A fitted model's guesses for materials that may not exist (not simulated directly)

Within ML-HSE06, CuHgSiPTe2 in C2/m, no. 12 is found to have a mass density of 6.07 g/cm³.